K2SrNb2O7 exhibits an ML-estimated bulk modulus B of 93 GPa.

In Zr4Sn3 the ML-estimated volume modulus is 107 gigapascals at room temperature.

For comparison, Ca(AlH4)2 has an ML-estimated bulk modulus of 37 GPa.

Tl1.54Cd0.46Mn2O7 has an ML-estimated bulk modulus of 196 GPa at room temperature.

% Hf9Mo3.2W0.8NiO0.84: ML-estimated volume modulus = 190 gigapascals

Working with La2Ir2O7? Remember its ML-estimated bulk modulus B is 213 GPa.

ML-estimated bulk modulus K of Ti2AlC0.78N0.22 at 300 K: 139 GPa

So the ML-estimated bulk modulus of Hg(SbS2)2 is 26 GPa.